Surrogate-model predictions

c-Si, Pd-Be pair (PdSi–BeSi) by ML-predicted HSE06 (remark: shallow levels aren't counted) -> acceptor ionization energy (0/1-) 0.77 eV
monoclinic HfO₂, Br-As pair (BrO–AsO) by surrogate HSE06 (remark: shallow levels aren't counted) -> transition level (4+/2+) above Ev 1.91 eV
wurtzite ZnO, Li-Hf pair (Liᵢ–Hf_Zn) by ML-HSE06 -> E_bind (positive if bound) for Fermi energy at the valence band edge -0.93 eV
InGaZnO4 in P2/m, Mg on Ga's site next to N on O's site, an ordered alloy by ML-HSE06 -> E_bind (positive if bound) for Fermi energy at the valence band edge 1.89 eV
rutile SnO₂ in P4₂/mnm, no. 136, vacancy-C pair (VSn–CSn) by ML-HSE06 (remark: shallow levels aren't counted) -> transition level (1-/3-) above Ev 2.25 eV
bixbyite In₂O₃ in Ia3̄, no. 206, Fe-F pair (Feᵢ–F_O) by surrogate HSE06 -> E_bind (positive if bound) for F_O• + Feᵢ• ⇌ (F_O–Feᵢ)•• -0.38 eV
3C-SiC in F4̄3m, no. 216, Cu-vacancy pair (Cuᵢ–V_Si) by ML-predicted HSE06 (remark: shallow levels aren't counted) -> acceptor level (0/1-) below Ec 0.39 eV
fluorite CaF₂, In-In pair (InCa–InCa) by ML-HSE06 -> E_bind (positive if bound) for Fermi energy at mid-gap -0.27 eV
Si2N2O in Cmc21, F on O's site next to S on O's site by ML-predicted HSE06 (remark: shallow levels aren't counted) -> transition level (1+/1-) above Ev 3.78 eV
wurtzite BeO in P63mc, Ge on Be's site next to interstitial Na by estimated HSE06 -> E_bind (positive if bound) for Ge_Be′′ + Naᵢ• ⇌ (Ge_Be–Naᵢ)′ 2.51 eV
β-Si₃N₄, Cd-Al pair (CdSi–AlSi) by ML-estimated HSE06 -> E_bind (positive if bound) for Fermi energy at the valence band edge 0.4 eV
β-Ga2O3 in C2/m, B on Ga's site next to Zn on Ga's site by ML-estimated HSE06 -> E_bind (positive if bound) for B_Ga× + Zn_Ga′ ⇌ (B_Ga–Zn_Ga)′ 0.17 eV
diamond-cubic Ge, C-Hf pair (Cᵢ–Hf_Ge) by ML-predicted HSE06 (remark: shallow levels aren't counted) -> donor level (1+/0) above Ev 0.17 eV
α-quartz SiO2 in P3221, Sc on Si's site next to interstitial F by ML-HSE06 (remark: shallow levels aren't counted) -> donor ionization energy (1+/0) 7.4 eV
α-GaN, Re-C pair (ReGa–CGa) by estimated HSE06 (remark: shallow levels aren't counted) -> transition level (4+/3+) above Ev 0.37 eV
monoclinic ZrO2 in P21/c, La on Zr's site next to a vacancy of Zr by ML-predicted HSE06 -> E_bind (positive if bound) for neutral pair from neutral constituents 1.32 eV
wurtzite AlN in P63mc, As on N's site next to Sr on Al's site by ML-estimated HSE06 -> E_bind (positive if bound) for As_N• + Sr_Al× ⇌ (As_N–Sr_Al)• 1.5 eV
θ-Al2O3 in C2/m, Zn on Al's site next to a vacancy of Al by surrogate HSE06 -> E_bind (positive if bound) for neutral pair from neutral constituents 0.45 eV
zinc blende GaP in F4̄3m, no. 216, Li-N pair (Liᵢ–N_P) by ML-estimated HSE06 (remark: shallow levels aren't counted) -> transition level (1+/1-) above Ev 2.13 eV
C-type Sc₂O₃, Cr-C pair (Crᵢ–C_Sc) by surrogate HSE06 (remark: shallow levels aren't counted) -> transition level (3-/4-) above Ev 5.42 eV
2H-WSe2 in P63/mmc, In on W's site next to interstitial K by surrogate HSE06 (remark: shallow levels aren't counted) -> acceptor ionization energy (0/1-) 0.28 eV
anatase TiO2 in I41/amd, Be on Ti's site next to Cl on O's site by ML-HSE06 -> E_bind (positive if bound) for Be_Ti× + Cl_O••• ⇌ (Be_Ti–Cl_O)••• 2.19 eV
HfZrO4 in Pc, Sb on Hf's site next to interstitial Mn, an ordered alloy by ML-estimated HSE06 (remark: shallow levels aren't counted) -> transition level (1+/1-) below Ec 1.71 eV
rutile GeO2 in P42/mnm, interstitial Co next to interstitial H by ML-estimated HSE06 -> E_bind (positive if bound) for Coᵢ• + Hᵢ• + 2 e⁻ ⇌ (Coᵢ–Hᵢ)× 0.28 eV
zinc-blende ZnS in F-43m, Mg on Zn's site next to Mo on Zn's site by ML-predicted HSE06 (remark: shallow levels aren't counted) -> donor level (1+/0) above Ev 1.85 eV
diamond (C), defect pair of the vanadium interstitial and the Ni interstitial by ML-estimated HSE06 -> E_bind (positive if bound) for Niᵢ× + vanadiumᵢ• ⇌ (Niᵢ–vanadiumᵢ)• 1.88 eV
zircon-type HfSiO₄, P-In pair (PSi–InHf) by estimated HSE06 (remark: shallow levels aren't counted) -> transition level (0/2-) above Ev 5.96 eV
alpha-SnO in P4/nmm, C on O's site next to a vacancy of O by ML-HSE06 -> E_bind (positive if bound) for C_O× + V_O× ⇌ (C_O–V_O)× 0.55 eV
tetragonal SrTiO₃ in I4/mcm, no. 140, La-As pair (LaTi–AsO) by ML-HSE06 (remark: shallow levels aren't counted) -> transition level (6+/4+) above Ev 0.87 eV
hexagonal La₂O₃, O-Li pair (Oᵢ–Liᵢ) by ML-estimated HSE06 (remark: shallow levels aren't counted) -> transition level (1-/3-) above Ev 5.28 eV
CuAu-I ordered InGaAs₂ in P4̄m2, no. 115, Te-Fe pair (TeAs–FeIn), chemically ordered alloy by ML-predicted HSE06 -> E_bind (positive if bound) for Fe_In′ + Te_As• ⇌ (Fe_In–Te_As)× 0.54 eV